Rough figures, taken from calculations and perturbed at random.

In the case of Be incorporated on Ge or Si sites at the boundary between the Si$_{0.5}$Ge$_{0.5}$ layer and the underlying Si(111) (0.65×10¹⁴ cm⁻²) (remark: the alloy is an ordered stand-in), the energy of segregation from the silicon interior to the interface from approximate r²SCAN is about -0.7 eV.
With approximate HSE06, the impurity segregation energy (interface minus bulk Si$_{0.75}$Ge$_{0.25}$) for Pb incorporated on Ge or Si sites at the boundary between the Si$_{0.75}$Ge$_{0.25}$ layer and the underlying Si(110) (1.19×10¹⁴ cm⁻²) (remark: the alloy is an ordered stand-in) is -0.04 eV.
For an interstitial Na atom at the GaAs-on-Ge(110) interface (1.46×10¹⁴ cm⁻²), approximate HSE06 gives the energy of segregation from the germanium interior to the interface as -0.16 eV.
Estimated energy of segregation from the silicon interior to the interface for As incorporated on Ge or Si sites at the boundary between the Si$_{0.75}$Ge$_{0.25}$ layer and the underlying Si(110) (1.19×10¹⁴ cm⁻²) (remark: the alloy is an ordered stand-in) (approximate r²SCAN): 0.0 eV.
Approximate HSE06 puts the impurity segregation energy (interface minus bulk GaN) for oxygen substituted for nitrogen at the interface of Al$_{0.25}$Ga$_{0.75}$N grown on GaN(0001) (2.85×10¹⁴ cm⁻²) at about -0.02 eV.
Evaluating the impurity segregation energy (interface minus bulk Al$_{0.25}$Ga$_{0.75}$N) for phosphorus substituted for nitrogen at the interface of Al$_{0.25}$Ga$_{0.75}$N grown on GaN(0001) (2.85×10¹⁴ cm⁻²) with approximate HSE06 gives about -0.3 eV.
For N_Ge or N_Si at the Ge/Si$_{0.25}$Ge$_{0.75}$(001) heterointerface (1.59×10¹⁴ cm⁻²) (remark: another sort of site lies lower; the alloy is an ordered stand-in), approximate r²SCAN gives the impurity segregation energy (interface minus bulk Si$_{0.25}$Ge$_{0.75}$) as about 0.0 eV.
Entry for Se in place of N at the interface of AlN on GaN(0001) (2.85×10¹⁴ per cm²): approximate r²SCAN impurity segregation energy (interface minus bulk GaN) = about -0.03 eV.
Entry for H as an interstitial at the interface of In0.5Al0.5As on In0.5Ga0.5As(001) (1.44×10¹⁴ per cm²): approximate r²SCAN impurity segregation energy (interface minus bulk In$_{0.5}$Al$_{0.5}$As) = about -0.22 eV.
Approximate r²SCAN energy of segregation from the silicon interior to the interface for Cu_i at the Ge/Si(001) heterointerface (0.84×10¹⁴ cm⁻²) (remark: another sort of site lies lower): about 0.07 eV.
The approximate HSE06 result for the impurity segregation energy (interface minus bulk GaAs) of phosphorus substituted for arsenic at the interface of AlAs grown on GaAs(001) (1.56×10¹⁴ cm⁻²) is -0.09 eV.
If you need the impurity segregation energy (interface minus bulk Al$_{0.5}$Ga$_{0.5}$As) for tellurium substituted for arsenic at the interface of Al$_{0.5}$Ga$_{0.5}$As grown on GaAs(001) (1.56×10¹⁴ cm⁻²), approximate r²SCAN gives about 0.06 eV.
Using approximate HSE06, we find that the impurity segregation energy (interface minus bulk Si$_{0.5}$Ge$_{0.5}$) for Tl incorporated on Ge or Si sites at the boundary between the Si$_{0.5}$Ge$_{0.5}$ layer and the underlying Si(001) (1.69×10¹⁴ cm⁻²) (remark: the alloy is an ordered stand-in) is 0.1 eV.
The approximate r²SCAN result for the energy of segregation from the silicon interior to the interface of Pb in place of Ge or Si at the interface of Si0.75Ge0.25 on Si(001) (1.69×10¹⁴ per cm²) (remark: the alloy is an ordered stand-in) is about -0.11 eV.
Note that the approximate HSE06 impurity segregation energy (interface minus bulk InP) for C in place of As or P at the interface of In0.5Ga0.5As on InP(001) (1.43×10¹⁴ per cm²) is -0.29 eV.
